Machine-learning estimates, not calculations

CuAu3(111)/BiOI(001) | ML-predicted r2SCAN+rVV10 (remark: this method failed a lab check: work of separation) | work of separation W_sep: 0.44 J m⁻²
ZrN(100)/SrMg2Sb2(0001) | ML-predicted r2SCAN+rVV10 (remark: this method failed a lab check: work of separation) | work of separation W_sep: 1.01 J m⁻²
P42/nmc HfO2(001) on Fm-3m BaTe(100) | ML-predicted r2SCAN+rVV10 | work of separation W_sep: 0.83 J m⁻²
Pt(111)/Ta5Ge3(110) | ML-predicted r2SCAN+rVV10 | work of separation W_sep: 5.42 J m⁻²
ZrW2(100)/NaInS2(10-14) | ML-predicted r2SCAN+rVV10 (remark: this method failed a lab check: work of separation) | work of separation W_sep: 2.57 J m⁻²
MnP-type NiSi(210)–Tl(0001) interface | ML-predicted r2SCAN+rVV10 (remark: this method has passed no lab check, and failed one on pairs that react) | work of separation W_sep: 1.5 J m⁻²
Fm-3m Yb(111) on P42/mnm SnO2(100) | ML-predicted r2SCAN+rVV10 (remark: this method failed a lab check: work of separation) | work of separation W_sep: 2.92 J m⁻²
MgCu2(111)/SrGa4(103) | ML-predicted r2SCAN+rVV10 | work of separation W_sep: 2.2 J m⁻²
TiB(101)/Cu2GeTe3(101) | ML-predicted r2SCAN+rVV10 | work of separation W_sep: 3.14 J m⁻²
CdCN2(01-12)/hexagonal BN(0001) | ML-predicted r2SCAN+rVV10 | work of separation W_sep: 0.38 J m⁻²
R-3c NaNO3(11-20) on P-3m1 CaZn2P2(0001) | ML-predicted r2SCAN+rVV10 | work of separation W_sep: 0.44 J m⁻²
TbMg(100)/NiGe(001) | ML-predicted r2SCAN+rVV10 | work of separation W_sep: 3.14 J m⁻²
Fm-3m CaO(100) on Fm-3m ThO2(111) | ML-predicted r2SCAN+rVV10 | work of separation W_sep: 0.87 J m⁻²
Bi2O2Te(112)/ZnAl2Se4(100) | ML-predicted r2SCAN+rVV10 | work of separation W_sep: 0.29 J m⁻²
F-43m CdTe(110) on Pm-3m KZnF3(110) | ML-predicted r2SCAN+rVV10 | work of separation W_sep: 0.32 J m⁻²
PrBr3(11-20)/Na4OI2(001) | ML-predicted r2SCAN+rVV10 | work of separation W_sep: 0.16 J m⁻²